{"compound": "In₀.₀₆₂₅Ga₀.₉₃₇₅As/Si₀.₀₃₁₂₅Ge₀.₉₆₈₇₅ heterojunction on Si(001)", "method": "ML-HSE06 + SOC", "remark": "this method failed a lab check", "electron barrier from the first layer into the second [eV]": 0.1}
{"compound": "Sb₁₅Ir₂Rh₃", "space_group": "Imm2, No. 44", "method": "ML-DFT (r2SCAN)", "estimated band gap [eV]": 0.0}
{"compound": "MgSiO₂(SO₃)", "space_group": "P2₁, No. 4", "method": "ML-r2SCAN+rVV10", "energy of formation [eV per atom]": -2.4}
{"compound": "Cd₃Hf₂O₇", "space_group": "Cmcm, No. 63", "method": "ML-DFT (r2SCAN)", "hole mass [m_e]": 2.2}
{"compound": "CaRh on amorphous HfO2", "method": "ML-DFT (r2SCAN)", "remark": "a learned potential made the glass", "unrelaxed work of separation [J/m²]": 2.7}
{"compound": "Fm-3m Ar(111) on Fm-3m CaF2(110)", "method": "ML-r2SCAN+rVV10 with HSE06 band edges", "valence offset (film less substrate) [eV]": -2.3}
{"compound": "Tl₂Cu₂ZrS₄", "space_group": "P4₂/mcm, No. 132", "method": "ML-r2SCAN+rVV10", "estimated band gap [eV]": 1.2}
{"compound": "V₅Sn₃", "space_group": "I4/mcm, No. 140", "system": "(110) slab", "method": "ML-DFT (r2SCAN)", "work function [eV]": 4.7}
{"compound": "melt-quenched amorphous Ti₅₉Fe₁₆P₂₅", "method": "ML-DFT (r2SCAN)", "remark": "a learned potential made the glass; the modulus is about 15% above a fully relaxed glass's", "Young's modulus [GPa]": 144}
{"compound": "BaMnMoO6", "space_group": "P312", "method": "ML-r2SCAN+U", "energy of formation [eV per atom]": -2.3}
{"compound": "glassy 87HfO₂-9.3ZrO₂-3.6Lu₂O₃ (mol%)", "method": "ML-r2SCAN+rVV10", "remark": "a learned potential made the glass", "Young's modulus [GPa]": 148}
{"compound": "Ca2Au6Pt", "space_group": "P-3", "system": "neutral Ca vacancy, Ca-rich", "method": "ML-DFT (r2SCAN)", "defect formation energy [eV]": 3.6}